# Output of a DFT surrogate for materials that may not exist

ML-r²SCAN+rVV10 run on tetragonal In2SeTe2 (I41md, tetragonal), (100) face, from the bulk band edges finished: electron affinity (EA) = 3.94 eV
ML-r2SCAN meta-GGA run on tetragonal InMo2Ta3 (P4/mmm, tetragonal) finished: bare Drude plasma energy = 3.34 eV